Output of a DFT surrogate for materials that may not exist (not first-principles results):

Calculations on I4/mcm CuAl2(110) on P-3m1 Pr2O2S(0001) with ML-r2SCAN+rVV10 (remark: this method failed a lab check) yield a work of separation of 1.2 J/m².
Calculations on Ca on Bi's site in Ca2BiSbO6 [C2/m] (in the growth that favours it most) with ML-r2SCAN with HSE06 band edges (remark: further charges may be stable) yield a formation energy with Fermi level in mid gap of -0.7 eV.
Calculations on CoP [F-43m, #216] with ML-r2SCAN (remark: without LO-TO splitting) yield a highest zone-center phonon frequency of 410 cm⁻¹.
Calculations on AlGa2Ag3Te2S4 [P-1, #2] with ML-r2SCAN yield a bulk modulus of 47 GPa.
With ML-r2SCAN, we obtain for a film of crystalline Hf3Al on a-Al2O3, interfacial oxygen 4.5 nm⁻² (remark: a learned potential made the glass) a unrelaxed work of separation of 2.8 J/m².
Calculations on amorphous N67Hf29Pb4 oxide with ML-r2SCAN with HSE06's shift (remark: a learned potential made the glass; this method failed a lab check) yield an estimated Tauc gap of 4.4 eV.
Calculations on amorphous Hf51Al38C11 oxide with ML-r2SCAN (remark: a learned potential made the glass) yield a static dielectric constant of 14.
With ML-r2SCAN+rVV10 with HSE06 band edges, we obtain for monolayer MoTe2 on Ti(0001) (remark: this method failed a lab check) an electron barrier of 0.6 eV.
With ML-r2SCAN, we obtain for KCa2OsO5 [Immm] a hole mass of 6 m_e.
With ML-r2SCAN, we obtain for Ta6Ti3Pd9PtW [P-42m, #111] a bulk modulus of 217 GPa.
Calculations on ICuGa [Pnma] with ML-r2SCAN yield a plasma frequency of 3.1 eV.
Calculations on Na35Li3Cu2Te5 [P-6m2, #187] with ML-r2SCAN yield a resistivity at 300 K of 13 μΩ cm.